{"compound": "a-Hf0.75Mg0.2Al0.05O1.16N0.41", "method": "ML-r²SCAN with HSE06's shift", "remark": "a learned potential made the glass; this method failed a lab check", "estimated Tauc gap [eV]": 3.88}
{"compound": "a-Se78S16Sb6", "method": "ML-r²SCAN with HSE06's shift", "remark": "a learned potential made the glass; this method failed a lab check", "estimated Tauc gap [eV]": 1.44}
{"compound": "amorphous Al50Si50 oxide", "method": "ML-r²SCAN with HSE06's shift", "remark": "a learned potential made the glass; this method failed a lab check", "estimated Tauc gap [eV]": 6.28}
{"compound": "orthorhombic magnesium silicon phosphide", "space_group": "Pmc2_1", "system": "B-on-Si substitution (BSi)", "method": "an ML model of the study of a defect (r²SCAN, against HSE06's band edges)", "remark": "further charges may be stable", "mid-gap defect formation energy in the most favourable chemical-potential limit [eV]": 1.53}
{"compound": "rhombohedral La6TeO12", "space_group": "R-3", "method": "ML-GW (G0W0@r²SCAN)", "estimated bandgap energy [eV]": 5.19}
{"compound": "rhombohedral MgInAsSe", "space_group": "R3m", "method": "ML-r²SCAN", "r2SCAN-calculated ε_inf": 7.29}
{"compound": "monoclinic Li2BeO2(011)", "space_group": "P2_1/c", "method": "ML-r²SCAN", "valence band maximum below the vacuum level [eV]": 4.78}
{"compound": "monoclinic Pb2MnTeO6", "space_group": "C2/c", "system": "Mn and Pb on each other's sites, charge: 0", "method": "ML-r²SCAN", "formation energy of a close antisite pair [eV]": 1.19}
{"compound": "a-Ti0.59Si0.41O2", "method": "an ML model of a learned potential", "mass density [g/cc]": 3.18}
{"compound": "orthorhombic FeRhB(130)", "space_group": "Cmcm", "method": "ML-r²SCAN", "work function Φ [eV]": 4.88}
{"compound": "Nb3Pt/InGaP2(110) stack", "method": "ML-r²SCAN", "specific interfacial energy [J/m2]": 0.45}
{"compound": "amorphous Te13Si87", "method": "ML-r²SCAN", "remark": "a learned potential made the glass", "low-frequency dielectric constant": 14.2}
{"compound": "monoclinic Np(PO4)Cl", "space_group": "C2/m", "method": "ML-HSE", "optical permittivity ε_opt": 3.45}
{"compound": "amorphous ZrO2 with a crystalline HfVN2 metal gate, with 4.5 interfacial O atoms per nm²", "method": "ML-r²SCAN", "remark": "a learned potential made the glass; this method failed a lab check", "effective gate work function φm,eff [eV]": 4.34}
{"compound": "cubic LuZr3F15", "space_group": "F-43c", "method": "ML-r²SCAN", "average electron effective mass [m_e]": 11.1}
{"compound": "amorphous Si12Sn6Te77Se5", "method": "ML-r²SCAN+rVV10", "remark": "a learned potential made the glass", "mass density [g/cc]": 5.27}